Surrogate-model predictions

YF3, interstitially diffusing Pt, q = +1, orthorhombic; estimated HSE06; long-range migration barrier: 1.48 eV
C [Fd-3m], Se on C moving with a neighbouring V_C, q = +2, diamond-cubic; estimated r2SCAN; rate-limiting migration barrier: 9.24 eV
SiC, Cd on Si moving with a neighbouring V_Si [-1], 3C; ML-r2SCAN; energy barrier for diffusion (excluding formation): 4.12 eV
zinc-blende ZnSe, In interstitial in the +1 charge state; surrogate r2SCAN; rate-limiting migration barrier: 0.92 eV
In0.5Ga0.5As, with In and Ga in alternate (001) planes (the real alloy is mostly random), interstitial B atom [+3]; ML-r2SCAN; migration enthalpy: 1.16 eV
bixbyite Y2O3, 0 state of O-site Te with an adjacent O vacancy; ML-predicted r2SCAN; energy barrier for diffusion (excluding formation): 3.06 eV
tetragonal ZrO2, As_Zr–V_Zr pair with charge -3; ML-predicted r2SCAN; energy barrier for diffusion (excluding formation): 3.04 eV
GaN [P63mc], 0 state of interstitially diffusing W, wurtzite; surrogate r2SCAN; migration barrier: 2.19 eV
Au [Fm-3m], Mg hopping via vacancies, fcc, on Au's site, paired with a vacancy of Au; estimated r2SCAN; migration barrier: 0.55 eV
TaC [Fm-3m], Ca migration by the vacancy mechanism, rock-salt, on Ta's site, paired with a vacancy of Ta; estimated r2SCAN; kinetic barrier to long-range diffusion: 4.72 eV
bixbyite Sc2O3, Ta on interstitial sites in the +2 charge state; ML-predicted r2SCAN; rate-limiting migration barrier: 2.2 eV
zinc-blende BAs, Mn substituting B and migrating via a B vacancy [-3]; surrogate r2SCAN; long-range migration barrier: 3.6 eV
MoS2, Ru on interstitial sites carrying total charge 0, bulk 2H; surrogate r2SCAN; long-range migration barrier: 1.37 eV
W [Im-3m], As hopping via vacancies, bcc, on W's site, paired with a vacancy of W; surrogate r2SCAN; hopping barrier for long-range diffusion: 2.09 eV
LaAlO3 [R-3c], migration of interstitial Sn, rhombohedral, charge +4; ML-HSE06; energy barrier for diffusion (excluding formation): 2.16 eV
WSe2 [P63/mmc], migration of interstitial S, bulk 2H, charge +1; ML-r2SCAN; long-range migration barrier: 0.97 eV